Machine-learning estimates, not calculations

{"compound": "monoclinic HfO2", "system": "complex of niobium substituting for hafnium and a Li_i interstitial", "method": "surrogate HSE06", "binding energy (positive if they attract) (Nb_Hf(-1) + Li_i(0) → Nb_Hf–Li_i(-1)) [eV]": 0.37}
{"compound": "α-GaN", "system": "Cl_i-Mn_i pair", "method": "ML-predicted HSE06", "binding energy of the -1 complex [eV]": 0.65}
{"compound": "monoclinic ZrO2", "space_group": "P21/c", "system": "Al_Zr-In_Zr pair", "method": "surrogate HSE06", "defect-pair binding energy for Al_Zr(-1) + In_Zr(-1) → Al_Zr–In_Zr(-2) [eV]": 0.02}
{"compound": "α-Al2O3", "space_group": "R-3c", "system": "one Br atom in place of a host O atom and As at a site normally held by O side by side", "method": "surrogate HSE06", "remark": "shallow levels aren't counted", "location of ε(+3/+2) above the valence band edge [eV]": 1.43}
{"compound": "4H-SiC", "system": "Sc on the Si sublattice immediately neighbouring an extra H atom between lattice sites", "method": "ML-predicted HSE06", "binding energy (attraction positive) for Sc_Si(-1) + H_i(+1) → Sc_Si–H_i(0) [eV]": 1.69}